the amorphous Si₀.₈B₀.₂O₁.₉/4H-SiC heterojunction was studied in ML-r2SCAN with hybrid band edges (remark: a learned potential made the glass; this method failed a lab check), where its conduction band offset (CBO, the insulator relative to the semiconductor) equals 3.3 eV. the amorphous In₂O₃/1L-WS₂ heterojunction was studied in ML-r2SCAN with hybrid band edges (remark: a learned potential made the glass; this method failed a lab check), where its conduction band offset (CBO, the insulator relative to the semiconductor) equals -1.3 eV. amorphous Al2Sn2O7 on GaN was studied in ML-r2SCAN with hybrid band edges (remark: a learned potential made the glass; this method failed a lab check), where its conduction band offset (CBO, the insulator relative to the semiconductor) equals -0.1 eV. Within ML-r2SCAN with hybrid band edges, the amorphous B₀.₉Al₀.₁O₁.₅/GaN heterojunction (remark: a learned potential made the glass; this method failed a lab check) is found to have a conduction band offset (CBO, the insulator relative to the semiconductor) of 4.7 eV. Within ML-r2SCAN with hybrid band edges, the amorphous Y₀.₈Zr₀.₂O₁.₆/GaN heterojunction (remark: a learned potential made the glass; this method failed a lab check) is found to have a conduction band offset (CBO, the insulator relative to the semiconductor) of 1.5 eV. the amorphous Zr₀.₇Lu₀.₃O₁.₅₉N₀.₁₈/GaN heterojunction was studied in ML-r2SCAN with hybrid band edges (remark: a learned potential made the glass; this method failed a lab check), where its conduction band offset (CBO, the insulator relative to the semiconductor) equals 1.2 eV. amorphous Mg2Nb2O7 on Ga2AsP was studied in ML-r2SCAN with hybrid band edges (remark: a learned potential made the glass; this method failed a lab check), where its conduction band offset (CBO, the insulator relative to the semiconductor) equals 0.7 eV. the amorphous Ta₀.₉Ga₀.₁O₂.₄/Si heterojunction was studied in ML-r2SCAN with hybrid band edges (remark: a learned potential made the glass; this method failed a lab check), where its conduction band offset (CBO, the insulator relative to the semiconductor) equals 0.6 eV. the amorphous Sr₀.₅Ta₀.₅O₁.₀₇N₀.₄₆/4H-SiC heterojunction was studied in ML-r2SCAN with hybrid band edges (remark: a learned potential made the glass; this method failed a lab check), where its conduction band offset (CBO, the insulator relative to the semiconductor) equals 0.1 eV. Within ML-r2SCAN with hybrid band edges, the amorphous P₂O₅/Si heterojunction (remark: a learned potential made the glass; this method failed a lab check) is found to have a conduction band offset (CBO, the insulator relative to the semiconductor) of 3.9 eV. the amorphous Al₀.₇Mg₀.₃O₁.₃₅/GaN heterojunction was studied in ML-r2SCAN with hybrid band edges (remark: a learned potential made the glass; this method failed a lab check), where its conduction band offset (CBO, the insulator relative to the semiconductor) equals 2.2 eV. Within ML-r2SCAN with hybrid band edges, amorphous Tm0.8Y0.2O1.5 on monolayer WS2 (remark: a learned potential made the glass; this method failed a lab check; 4f levels left out) is found to have a conduction band offset (CBO, the insulator relative to the semiconductor) of 3.0 eV.